# Properties predicted by machine learning for materials that may not exist

compound & space group & system & functional & remark & result \\
\hline
tetragonal Ga2Pd2Pt & I4/mmm, tetragonal & - & ML-r²SCAN & - & plasma frequency 6.38 eV \\
orthorhombic Co5Si(010) slab & Pmmn, orthorhombic & - & ML-r²SCAN & - & work function 4.73 eV \\
orthorhombic BaIn2Se4 & Fddd, orthorhombic & Dy-on-Ba substitution & ML-HSE & further charges may be stable; 4f levels left out & transition level above valence band (+1/0) 2.49 eV \\
amorphous Si52Rh43Al5 oxide & - & - & ML-HSE & a learned potential made the glass & predicted gap with tail states 4.29 eV \\
Sr3Ca2Bi2O8 & P-3 & - & ML-HSE06, on the structure from r²SCAN & - & electronic permittivity 3.72 \\
Si0.25Ge0.75/Si0.4375Ge0.5625 on Ge0.9Sn0.1(001) & - & - & ML-HSE06 + spin-orbit coupling & this method failed a lab check & electron barrier from the first layer into the second -0.19 eV \\
In0.125Ga0.875N/In0.0625Al0.25Ga0.6875N heterostructure on Al0.5625Ga0.4375N(0001) & - & - & ML-HSE06 + spin-orbit coupling & this method failed a lab check & hole barrier from the first layer into the second 0.28 eV \\
Y0.5Bi0.5Al0.5Lu0.5O3/Ba0.5Ca0.5Sn0.75Ti0.25O3 heterostructure on CaZr0.5Ge0.5O3(001) & - & - & an ML model of a dielectric-dependent hybrid + spin-orbit coupling & this method failed a lab check & hole barrier from the first layer into the second 1.79 eV \\
orthorhombic HoCoGe(101) slab & Pnma, orthorhombic & - & ML-r²SCAN & - & work function 3.01 eV \\
rhombohedral Li8CeO6 & R-3, rhombohedral & - & ML-r²SCAN & - & energy of formation -2.31 eV per atom \\
tetragonal LaCoBN & I-4m2, tetragonal & - & ML-r²SCAN & - & energy of formation -0.92 eV per atom \\
Re3B/BAs (001) Schottky contact & - & - & ML-r²SCAN & - & interface energy 1.96 J/m² \\
cubic Hg4SiTe6(100) slab & P2_13, cubic & - & ML-r²SCAN+rVV10 & - & ionization potential 5.16 eV \\
UB2C2 & P4/mbm & - & ML-r²SCAN, quasi-harmonic to first order & - & mean linear thermal expansion at 300 K by r2SCAN 5.3 10⁻⁶/K \\
hexagonal BeO (beryllium monoxide) & P6_3mc, hexagonal & F-on-O substitution & ML-r²SCAN with HSE06 band edges & further charges may be stable & transition level above valence band (+1/0) 7.66 eV \\
AlAs0.0625Sb0.9375/In0.5625Ga0.4375As on AlAs0.125Sb0.875(001) & - & - & ML-HSE06 + spin-orbit coupling & this method failed a lab check & electron barrier from the first layer into the second -1.32 eV \\
orthorhombic CaZn2Se2S & Cmc2_1, orthorhombic & - & ML-r²SCAN & - & electronic permittivity by r2SCAN 5.16 \\
BaTa6MnSi4 & Cmcm & (130) surface & ML-r²SCAN+rVV10 & - & work function 3.74 eV \\
TaCr12Si23 & P1 & (120) surface & ML-r²SCAN & - & surface energy 1.98 J/m² \\
monoclinic AuI3 (auric iodide) & P2_1/c, monoclinic & - & ML-r²SCAN+rVV10 & - & shear modulus 7.0 GPa \\
orthorhombic Cs2Ag2TiTe4 & C222, orthorhombic & - & ML-r²SCAN+rVV10 & - & shear modulus 12.3 GPa \\
Sr0.5Ca0.5ZrO3/PbZr0.25Ge0.75O3 heterostructure on SrSnO3(001) & - & - & an ML model of a dielectric-dependent hybrid + spin-orbit coupling & this method failed a lab check & electron barrier from the first layer into the second -1.70 eV \\
cubic NaB6 & Pm-3m, cubic & - & ML-r²SCAN & - & shear modulus 80 GPa \\
SrLaAl4 & R-3m & (10-17) surface & ML-RPBE & - & adsorption energy of H by RPBE -0.46 eV \\
trigonal La4C4S3N6O3 & P-3m1, trigonal & at T = 300 K & ML-r²SCAN+rVV10 & - & isotopically pure lattice thermal conductivity 2.01 W/(m K) \\
Tb2OsAl4Ge2 & I4/mmm & (001) surface & ML-RPBE & - & adsorption energy of CO by RPBE -0.62 eV \\
tetragonal Ti6Si2Sn3Ge & P4/nmm, tetragonal & neutral Si vacancy defect, μ_Si at the Si-rich limit & ML-r²SCAN & - & defect formation energy 2.43 eV \\
Tl(0001) on BeO(11−20) (wurtzite structure) & - & - & ML-r²SCAN+rVV10 & this method failed a lab check & work of separation 0.35 J/m² \\
NaPO2F2 & P-1 & - & ML-HSE & - & electronic permittivity 1.97 \\
monoclinic ZnSiAsP & Cc, monoclinic & Sn-on-Si substitution & ML-HSE & further charges may be stable & transition level above valence band (+1/0) 0.01 eV \\
Zr3Ti/HfO2 & - & - & ML-r²SCAN & a learned potential made the glass; this method failed a lab check & effective work function 3.54 eV \\
a-Pb-Zn-O (cation ratio Pb:Zn = 75:25) & - & - & ML-r²SCAN+rVV10 & a learned potential made the glass & Young's modulus 34.8 GPa \\